# ML estimates for materials that may not exist (not simulated directly)

Mg₂Si₃O₈ [C2/m]
functional: ML-r²SCAN+rVV10
distance to the next conduction band: 2.04 eV

Tl₂Si₂O₇ [Cmc2₁]
functional: ML-r²SCAN shifted to the HSE06 gap
refractive index at 589 nm (along c): 2.02